Estimates, from a fitted model

For each compound: ML-estimated Debye characteristic temperature [K]; ML-estimated bulk modulus [GPa]
Ta2V3.25Si0.75 [P63/mmc]: 389, 200
LaOs4B12: 579, 272
ErSNi3: 301, 136
SrMn2: 241, 45.3
LaNi2P1.3Ge0.7: 382, 117
Gd0.34Y0.66Ni3: 340, 133
La(SnNi)2: 250, 91
NbInCu2: 267, 136
P0.97Sb0.03: 310, 24.7
Zr2Cu2In: 311, 115
Sr0.95Ba1.05CoO2Cu2S2: 266, 71
AgBiO2: 192, 63
Pd6Pt: 270, 209
TmPd4As2: 224, 133
MgBTb: 365, 72
TaSnSe2 [P-6m2]: 192, 67
VCl5: 169, 9.5
GaSBr [Pmmn]: 187, 18.2
Hf6Nb7Fe3C3N11: 467, 257
NdRhSi3: 385, 120
CrCoO [P63/mmc]: 481, 183
Nb0.8Mo0.2B2: 839, 287
Ni6W6N: 413, 335
PrBe13: 890, 111
Sr2Co3As2O2: 272, 75
Zr2Fe0.8Ni0.2 [I4/mcm]: 248, 104
Fe6Zn5 [C2/m]: 373, 121
Te6Zn3Si2: 185, 31.6
Ba0.92Ni4Sb10.1Sn1.9 [Im-3]: 253, 77
LuAl4NiGa2: 380, 95
Li2Sn3B [P4_332]: 251, 49.6
MoCo [Pm-3m]: 405, 240